At the ML-r2SCAN level, Be1 S4 Zn3(010) [Pmn2_1, No. 31] shows an ionization energy of 6.41 eV.

According to ML-r²SCAN+rVV10, Fm-3m YP(100) on P63mc InN(11-20) (remark: this method failed a lab check) has a work of separation of 1.48 J/m².

According to ML-r²SCAN+U, EuCd2FeO7 [C2] has a formation enthalpy of -1.51 eV/atom.

At the ML-r²SCAN with HSE06 band edges level, NbB2 on Si(111), with segregated H (remark: this method failed a lab check) shows a φBn of 0.49 eV.

According to ML-r²SCAN+rVV10 with HSE06 band edges, samarium substituting for cadmium (Sm_Cd) in ordered Mg0.25Cd0.75Te [P-43m, No. 215] (remark: further charges may be stable; 4f levels left out) has a (0/1+) defect level above the top of the valence band of 1.99 eV.

At the ML-r2SCAN level, La4 Sc2 Y5 [C2/m, No. 12] shows a Drude plasma frequency of 2.02 eV.

According to ML-r²SCAN+rVV10 with HSE06 band edges, Se on P's site in CdInPS [R3m] (remark: further charges may be stable) has a (1−/0) defect level above the top of the valence band of 1.92 eV.

According to ML-r²SCAN+rVV10, R-3c InF3(01-12) on Cmc21 ZrGeTe4(010) (remark: this method failed a lab check) has a work of separation of 0.27 J/m².

At the ML-HSE06 level, Ag2 Cl26 Cu3 Ti3 V6 [Pc, No. 7] shows an estimated band gap of 1.60 eV.

According to ML-r2SCAN, a neutral missing nickel atom (v_Ni) in Ge1 In1 Ni5 [P4/mmm, No. 123] (μ_Ni at the Ni-rich limit) has a formation enthalpy of 0.66 eV.

At the ML-r2SCAN level, the AlN (10-10)/TiAl3 interface shows an interfacial energy σ of 2.09 J/m².

At the ML-r²SCAN+U level, Ba1 F6 Ni1 Zn1 [P-31c, No. 163] shows an effective mass of holes of 22.6 mₑ.

According to ML-r²SCAN with hybrid band edges, amorphous Mg0.8Ba0.2O in contact with single-layer MoTe2 (remark: a learned potential made the glass; this method failed a lab check) has an electron tunneling barrier of 2.82 eV.

At the ML-r2SCAN level, Bi7 In3 Mg2 Ta3 [P4/nmm, No. 129] shows an electrical resistivity at 300 K of 63 μΩ·cm.

At the ML-r2SCAN level, Ca3Ag2Al [P4/mmm] shows a Drude plasma frequency of 5.20 eV.

At the ML-r²SCAN+rVV10 level, amorphous La43.4O39.6N17 (remark: a learned potential made the glass) shows a material density of 6.05 g cm⁻³.

According to ML-r2SCAN, the (001) surface of Fe2Al2GeSi [Amm2] has a γ_surf of 1.44 J/m².

According to ML-r2SCAN, amorphous Ge70Zr15Zn10S5 oxide (remark: a learned potential made the glass) has a DC dielectric constant of 8.4.

At the ML-r2SCAN level, amorphous zirconium-yttrium-boron (51 at.% Zr, 29 at.% Y and 20 at.% B) (remark: a learned potential made the glass) shows a material density of 5.44 g cm⁻³.

At the ML-r²SCAN+rVV10 with HSE06 band edges level, the orthorhombic PtF4 (100)/tetragonal CuGaSe2 (101) interface shows a valence band offset ΔEv (positive if lower in CuGaSe2) of -1.44 eV.

At the ML-PBEsol level, the (110) face of gallia (Ga2O3) [Cmc2_1, No. 36] shows a γ_surf of 0.85 J/m².

According to ML-DD-RSH-CAM with spin-orbit coupling, As1 Mg1 O6 P1 Sn1 [P3m1, No. 156] has an estimated band gap of 5.75 eV.

According to ML-r²SCAN+rVV10, BaIn2Sn3Sb3 [P-6m2] has a shear modulus G of 16.0 GPa.

According to ML-r²SCAN with HSE06 band edges, the 3C-SiC (110)/CuAl interface (remark: this method failed a lab check) has a φBn of 0.73 eV.

At the ML-r2SCAN level, MgAl2GeP4 [Pmc21] shows an electronic contribution to the dielectric constant from r2SCAN of 7.87.

According to an ML model of the study of adsorption in HSE06 (starting from r²SCAN's structures), C4 Hf4 N1 Nb1(130) [I4/m, No. 87] has a HSE06 ΔE_ads(Cl) of -1.56 eV.

According to ML-r2SCAN, monoclinic terbium oxide hydroxide has an ε_inf of 3.55.

According to ML-r²SCAN+U+rVV10, Cl6 Mg1 Mn1 Pb1 [P1, No. 1] has an effective mass of holes of 3.16 mₑ.

According to ML-r2SCAN, the AlGaN2 (000-1)/FeGe interface has an interfacial energy σ of 2.24 J/m².

According to an ML model of the study of a defect (r²SCAN, against HSE06's band edges), Sn on V's site in Zn2V2O7 [C2/c] (remark: further charges may be stable) has a mid-gap defect formation energy in the most favourable chemical-potential limit of 2.23 eV.

At the ML-HSE06 with spin–orbit coupling level, the junction between In0.625Al0.125Ga0.25As and In0.6875Al0.0625Ga0.25As, strained to InP (110) (remark: this method failed a lab check) shows a conduction band offset ΔEc (positive if lower in In0.625Al0.125Ga0.25As) of -0.08 eV.

According to ML-r²SCAN+rVV10, Ba4Si2Te5Se3 [P1] has a B0 of 29.1 GPa.